Y2RhIr3Si4 (P-4m2) was studied in ML-r2SCAN, where its interband ε2 at 5 eV equals 7.9.